Estimates from a network trained on simulations for known or invented materials:

ML-r2SCAN run on potassium erbium telluride KErTe2 [R-3m] finished: electron effective mass = 0.47 m_e
ML-r²SCAN+rVV10 run on amorphous 68.2Ga2O3·18.7In2O3·13.1ZnO (remark: a learned potential made the glass) finished: formation energy = -1.93 eV/atom